Surrogate-model predictions

ML-estimated r2SCAN+rVV10 run on ScSb(100) deposited on Co₂MnGe(111) finished: ideal work of separation (W_sep) = 2.7 J/m2
ML-estimated r2SCAN+rVV10 run on Fm-3m Al(110) on P-6m2 NbN(10-12) finished: ideal work of separation (W_sep) = 3.6 J/m2
ML-estimated r2SCAN+rVV10 run on Fm-3m Na2O(111) on Fd-3m Ge(100) finished: ideal work of separation (W_sep) = 0.4 J/m2
ML-estimated r2SCAN+rVV10 run on Im-3m Li(100) on P-3m1 TiTe2(0001) finished: ideal work of separation (W_sep) = 1.6 J/m2
ML-estimated r2SCAN+rVV10 run on LaYO₃(100) deposited on ThCl₄(101) finished: ideal work of separation (W_sep) = 1.3 J/m2
ML-estimated r2SCAN+rVV10 run on InGaP₂(100) [zincblende (110)] deposited on Pb₂ZrTiO₆(110) [perovskite (100)] finished: ideal work of separation (W_sep) = 0.8 J/m2
ML-estimated r2SCAN+rVV10 run on RbN₃(112) deposited on Cu₂CdSiTe₄(110) finished: ideal work of separation (W_sep) = 0.5 J/m2
ML-estimated r2SCAN+rVV10 run on TbAs(100) deposited on ZnCr₂O₄(100) (remark: this method failed a lab check: work of separation) finished: ideal work of separation (W_sep) = 2 J/m2
ML-estimated r2SCAN+rVV10 run on PbClF(001) deposited on KNO₃(112̄0) finished: ideal work of separation (W_sep) = 0.3 J/m2
ML-estimated r2SCAN+rVV10 run on P4/n SrBr2(001) on P4/nmm BaHfN2(001) finished: ideal work of separation (W_sep) = 0.3 J/m2
ML-estimated r2SCAN+rVV10 run on AgAlO₂(101̄0) deposited on CoO(100) finished: ideal work of separation (W_sep) = 1.1 J/m2
ML-estimated r2SCAN+rVV10 run on Ni(001) on PbWO4(101) (scheelite structure) (remark: this method failed a lab check: a work of adhesion's change between two substrates) finished: separation work = 1 J/m2
ML-estimated r2SCAN+rVV10 run on β-W(100) deposited on monoclinic BiVO₄(010) (remark: this method failed a lab check: work of separation) finished: ideal work of separation (W_sep) = 2.5 J/m2
ML-estimated r2SCAN+rVV10 run on Pnma BaCO3(001) on F-43m BeSe(110) finished: ideal work of separation (W_sep) = 0.3 J/m2
ML-estimated r2SCAN+rVV10 run on Pm-3m RbGeI3(110) on Fd-3m ZnCr2O4(110) finished: ideal work of separation (W_sep) = 0.7 J/m2
ML-estimated r2SCAN+rVV10 run on Mo₂B(001) deposited on AuSn(101̄0) finished: ideal work of separation (W_sep) = 2.9 J/m2